Surrogate-model predictions for known or invented materials (not first-principles results).

| formula | functional | remark | mass density (ρ) [g/cm^3] |
|---|---|---|---|
| amorphous Fe43Ta34B16Al7 oxide | ML-r2SCAN+rVV10 | a learned potential made the glass | 5.8 |
| amorphous Fe44Al20Nb21Au15 | ML-r²SCAN | a learned potential made the glass | 8.8 |
| (CaO)<sub>0.442</sub>(In<sub>2</sub>O<sub>3</sub>)<sub>0.208</sub>(SnO<sub>2</sub>)<sub>0.26</sub>(Ga<sub>2</sub>O<sub>3</sub>)<sub>0.091</sub> glass | ML-r2SCAN+rVV10 | a learned potential made the glass | 5.4 |
| Ni<sub>58</sub>Si<sub>13</sub>B<sub>29</sub> glass (at.%) | ML-r²SCAN | a learned potential made the glass | 7.2 |
| (TiO<sub>2</sub>)<sub>0.5</sub>(HfO<sub>2</sub>)<sub>0.29</sub>(SiO<sub>2</sub>)<sub>0.21</sub> glass | ML-r2SCAN+rVV10 | a learned potential made the glass | 5.2 |
| glassy Zr<sub>61</sub>Mg<sub>28</sub>Zn<sub>11</sub> (at.%) | ML-r²SCAN | a learned potential made the glass | 5.3 |
| Ge<sub>8</sub>Si<sub>22</sub>Te<sub>35</sub>Se<sub>35</sub> glass (at.%) | ML-r2SCAN+rVV10 | a learned potential made the glass | 4.2 |
| amorphous Si66B25Mo9 oxide | ML-r2SCAN+rVV10 | a learned potential made the glass | 2.4 |
| glassy Ni<sub>75</sub>Ca<sub>22</sub>Si<sub>3</sub> (at.%) | ML-r²SCAN | a learned potential made the glass | 6.1 |
| amorphous Fe23Co60B17 | ML-r²SCAN | a learned potential made the glass | 8.2 |
| glassy Al<sub>73</sub>Ta<sub>13</sub>Si<sub>14</sub> (at.%) | ML-r²SCAN | a learned potential made the glass | 5.1 |
| (SiO<sub>2</sub>)<sub>0.907</sub>(Al<sub>2</sub>O<sub>3</sub>)<sub>0.055</sub>(Na<sub>2</sub>O)<sub>0.038</sub> glass | ML-r2SCAN+rVV10 | a learned potential made the glass | 2.3 |
| amorphous Ca82Al18 oxide | ML-r2SCAN+rVV10 | a learned potential made the glass | 2.9 |
| amorphous In68Ga21Y11 oxide | ML-r2SCAN+rVV10 | a learned potential made the glass | 6.4 |
| glassy GeSnZnInO<sub>x</sub> (Ge:Sn:Zn:In = 38:29:25:8) | ML-r2SCAN+rVV10 | a learned potential made the glass | 5.5 |
| Ga<sub>0.42</sub>Nb<sub>0.38</sub>Zr<sub>0.2</sub>O<sub>1.752</sub>N<sub>0.152</sub> glass | ML-r2SCAN+rVV10 | a learned potential made the glass | 5.0 |
| glassy Co<sub>55</sub>Fe<sub>26</sub>B<sub>19</sub> (at.%) | ML-r²SCAN | a learned potential made the glass | 8.1 |
| (Lu<sub>2</sub>O<sub>3</sub>)<sub>0.575</sub>(SiO<sub>2</sub>)<sub>0.425</sub> glass | ML-r2SCAN+rVV10 | a learned potential made the glass | 7.6 |
| amorphous Al71B23Y6 oxide | ML-r2SCAN+rVV10 | a learned potential made the glass | 3.1 |
| amorphous Si89Ge11 oxynitride with 85% N | ML-r2SCAN+rVV10 | a learned potential made the glass | 3.2 |
| amorphous Li83Zr17 oxide | ML-r2SCAN+rVV10 | a learned potential made the glass | 3.2 |
| (SnO<sub>2</sub>)<sub>0.43</sub>(B<sub>2</sub>O<sub>3</sub>)<sub>0.19</sub>(SiO<sub>2</sub>)<sub>0.304</sub>(Ga<sub>2</sub>O<sub>3</sub>)<sub>0.076</sub> glass | ML-r2SCAN+rVV10 | a learned potential made the glass | 4.0 |
| Si<sub>0.73</sub>B<sub>0.27</sub>O<sub>0.728</sub>N<sub>0.758</sub> glass | ML-r2SCAN+rVV10 | a learned potential made the glass | 2.5 |
| amorphous Ge28Si17S30Se25 | ML-r2SCAN+rVV10 | a learned potential made the glass | 3.4 |
| (HfO<sub>2</sub>)<sub>0.773</sub>(Ta<sub>2</sub>O<sub>5</sub>)<sub>0.141</sub>(Lu<sub>2</sub>O<sub>3</sub>)<sub>0.086</sub> glass | ML-r2SCAN+rVV10 | a learned potential made the glass | 9.1 |
| glassy Ni<sub>74</sub>As<sub>21</sub>C<sub>5</sub> (at.%) | ML-r²SCAN | a learned potential made the glass | 8.4 |
| amorphous Sn66Ga23Al11 oxide | ML-r2SCAN+rVV10 | a learned potential made the glass | 6.1 |
| Al<sub>0.57</sub>Si<sub>0.43</sub>O<sub>0.59</sub>N<sub>0.75</sub> glass | ML-r2SCAN+rVV10 | a learned potential made the glass | 3.0 |
| Si<sub>15</sub>Te<sub>7</sub>Se<sub>78</sub> glass (at.%) | ML-r2SCAN+rVV10 | a learned potential made the glass | 4.0 |
| amorphous Si76Ni24 oxynitride with 90% N | ML-r2SCAN+rVV10 | a learned potential made the glass | 3.4 |
| amorphous Y94Al6 oxynitride with 74% N | ML-r2SCAN+rVV10 | a learned potential made the glass | 4.9 |
| (Al<sub>2</sub>O<sub>3</sub>)<sub>0.31</sub>(SiO<sub>2</sub>)<sub>0.592</sub>(Y<sub>2</sub>O<sub>3</sub>)<sub>0.099</sub> glass | ML-r2SCAN+rVV10 | a learned potential made the glass | 3.1 |